Surrogate-model predictions

compound	space group	system	functional	result
ordered Hf$_{0.5}$Zr$_{0.5}$O$_2$	#7	Co–Zr complex (Co$_\text{i}$–Zr$_\text{O}$), ordered alloy phase	ML-HSE	E$_b$ for (Zr$_\text{O}$-Co$_\text{i}$)[5+] formed from Zr$_\text{O}$[4+] + Co$_\text{i}$[+] (positive = bound) 0.13 eV
alpha-quartz SiO$_2$	-	K–Se complex (K$_\text{i}$–Se$_\text{O}$)	ML-predicted HSE	E$_b$ for (Se$_\text{O}$-K$_\text{i}$)[+] formed from Se$_\text{O}$[0] + K$_\text{i}$[+] (positive = bound) 0.11 eV
zinc blende Si$_{0.5}$Ge$_{0.5}$	-	O–As complex (O$_\text{Ge}$–As$_\text{Si}$), ordered alloy phase	ML-HSE	E$_b$ for neutral pair from neutral constituents (positive = bound) 1.45 eV
m-HfO$_2$	-	Zr–Na complex (Zr$_\text{Hf}$–Na$_\text{Hf}$)	ML-estimated HSE	E$_b$ for (Na$_\text{Hf}$-Zr$_\text{Hf}$)[+] formed from Na$_\text{Hf}$[+] + Zr$_\text{Hf}$[0] (positive = bound) -0.1 eV